Machine-learning estimates, not calculations

- 4H-SiC [P63mc], In on C's site next to interstitial Li: surrogate HSE06 binding energy of the pair in charge state +1 0.73 eV
- quartz (SiO2) [P3221], nearest-neighbor pair of a N_i interstitial and an extra, interstitial Cu atom: ML-estimated HSE06 (remark: shallow levels aren't counted) E_C − ε(+1/0) 4.75 eV
- o-HfO2 [Pca21], one Fe atom in place of a host Hf atom immediately neighbouring Sr at a site normally held by Hf: ML-predicted HSE06 (remark: shallow levels aren't counted) transition level for -2/-3 relative to the VBM 1.87 eV
- wurtzite AlN [P63mc], As substituting for N adjacent to the Zn-on-Al substitution: ML-HSE06 binding energy (positive if they attract) (Fermi level at the valence band's top) 2.72 eV
- bixbyite In2O3 [Ia-3], complex of a F interstitial and a Na_i interstitial: ML-predicted HSE06 association energy for F_i(0) + Na_i(+1) → F_i–Na_i(+1) 0.27 eV
- wurtzite BeO, P in interstitial configuration carrying total charge +3: estimated HSE06 diffusion barrier 2.24 eV
- YF3 [Pnma], Ni_i in the +1 charge state, orthorhombic: ML-estimated r2SCAN migration energy 1.25 eV
- zinc-blende SiGe [F-43m], interstitial C next to interstitial H, an ordered alloy: surrogate HSE06 (remark: shallow levels aren't counted) location of ε(+1/0) above the valence band edge 0.3 eV